At the ML-DFT (r2SCAN) level, LiSrAlO3 (space group P21/c) shows a maximum longitudinal phonon frequency at the Gamma point of 890 cm⁻¹.
At the ML-DFT (r2SCAN) level, Ga3PaO6 (space group P2/m, no. 10) shows a maximum longitudinal phonon frequency at the Gamma point of 777 cm⁻¹.
At the ML-r²SCAN+U level, MoCrO3 (space group P-1, no. 2) shows a maximum longitudinal phonon frequency at the Gamma point of 699 cm⁻¹.
At the ML-r²SCAN+rVV10 level, Na5Mg5As3P2 (space group P1) shows a maximum longitudinal phonon frequency at the Gamma point of 378 cm⁻¹.